Estimates, from a fitted model

# ML-estimated bulk modulus [GPa]; ML-estimated formation enthalpy [eV/atom]; ML-estimated Debye temperature [kelvins]
Ru0.582Os0.388Sb2 is 120, -0.16, 330
Mg0.87Fe0.13O is 162, -2.86, 830
CePS4 is 43.3, -1.32, 270
Na4Ni2SO7 is 69, -1.81, 450
Mn3Na2O8Zn is 102, -1.94, 470
CsBiBrClO5 is 20.0, -0.81, 160
CaH4SeO6 is 40.0, -1.48, 360
MnCd2 is 59, 0.03, 230
Ca3LiTaO6 is 102, -3.18, 470
SiTi6 (#221) is 115, -0.29, 440
B0.096Tm0.864S is 95, -2.16, 290
Ba5F19Ga3 is 51, -3.70, 300
Pb3MgTa2O9 (#221) is 117, -2.37, 330
Mg0.063Zr0.063Al0.8478Sn0.0262N is 181, -1.56, 810
TaSiTe is 48.4, -0.49, 230
VLaZn2SiO8 is 94, -2.73, 410
CrPd3 is 167, -0.11, 310
CsBaBr3 (#62) is 17.0, -2.42, 140
Hf2AlN is 180, -1.16, 420
Si0.71Ge0.29 is 90, -0.05, 510
Ti0.25Zr0.75B1.97 is 235, -1.06, 970
Ge(Mo3S4)2 is 85, -0.71, 300
NRb4Bi4O6Br is 28.4, -1.36, 170
Gd0.65Y0.35VO4 is 126, -3.16, 410